Estimates from a network trained on simulations (not calculations).

Formula	Symmetry	System	Functional	Remark	Result
trigonal LiTa4In3Ni4S12	P-3m1, No. 164	-	ML-DFT-r2SCAN	-	predicted energy band gap 0.00 eV
Ga2Si2O7	Fd-3m	Si on Ga's site	ML-DFT-HSE06	further charges may be stable	(0/-) CTL above the VBM 5.04 eV
a-SiO2-MgO-P2O5 (44.9 mol% MgO and 7 mol% P2O5, balance SiO2)	-	-	ML-r²SCAN with HSE06's shift	a learned potential made the glass; this method failed a lab check	predicted optical gap E_opt from Tauc extrapolation 6.33 eV
orthorhombic CoCuSi	Pnma, No. 62	-	ML-DFT-r2SCAN	-	shear modulus G 82 GPa